Estimates, from a fitted model

Columns: ML-estimated θ_D [K]; ML-estimated mean atomic volume [Å³]
SbTe₃ = 151 32.6
YNi₁.₇B₂Ag₀.₃C = 477 11.28
TbAu2Se2 = 158 23.3
LuWC2 = 444 12.09
Ba(RhSe)2 = 220 21.5
LuSbAu = 205 23.2
Mn6Ga3Hg2Ir3 = 267 15.27
VPO3 = 503 11.29
PtIn₄ = 191 23.6
Ta₀.₁₈Hf₀.₈₂ = 181 21.6
Zr₆IrAs₂ = 323 19.85
MgMoH₆O₆ (space group Pnma) = 443 8.88
Hf₀.₈₀₉₂Ti₀.₁₄₂₈B₂ (space group P6/mmm) = 754 9.67
Rb₂NaZn₃Sb₃ = 193 29.7
La4Nd2CdGe5 = 261 26.8
La₂Ge₂Sb₈Se₁₇ = 202 26.7